Estimated by a model fitted to DFT

[surrogate r2SCAN+rVV10] Pm-3m FeCo(110) on Pbcm CaNb2O4(011) (remark: this method failed a lab check: work of separation): work of separation = 1.91 J/m²
[surrogate r2SCAN+rVV10] Hf5Si3(0001) [P6_3/mcm]/K2PtCl4(100) [P4/mmm] interface (remark: this method failed a lab check: work of separation): work of separation = 0.91 J/m²